Surrogate-model predictions

With ML-predicted hybrid DFT (HSE06), we obtain for Mg on La's site next to interstitial Mn in hexagonal La2O3 (space group P-3m1) (remark: shallow levels aren't counted) a charge-state transition level (2−/−) referenced to the VBM of 4.56 eV.

With ML-predicted hybrid DFT (HSE06), we obtain for Li on Hf's site next to interstitial N in monoclinic HfO2 (space group P21/c) (remark: shallow levels aren't counted) a charge-state transition level (−/0) under the CBM of 3.58 eV.

With estimated hybrid DFT (HSE06), we obtain for the Cd-N pair (Cd(Ga)–N(i)) in GaN (gallium(III) nitride) (remark: shallow levels aren't counted) a charge-state transition level (−/0) under the CBM of 0.54 eV.

Calculations on Lu on Hf's site next to Zn on Zr's site in HfZrO4 (space group Pc) (an ordered alloy) with ML-predicted hybrid DFT (HSE06) yield a binding energy of the complex ((Lu(Hf)-Zn(Zr))[3−] from Lu(Hf)[−] + Zn(Zr)[2−], positive means attraction) of -0.18 eV.